crystal  functional  remark  work of separation [J/m²]
Bi(0001) on a ζ-Fe2N-structured Mo2C(111) substrate  ML-r2SCAN+rVV10  this method failed a lab check  1.86